Surrogate-model predictions

{"formula": "4H-SiC", "case": "Co_Si + V_Si complex in the +1 charge state", "xc": "ML-predicted r2SCAN", "activation energy for migration [eV]": 5.19}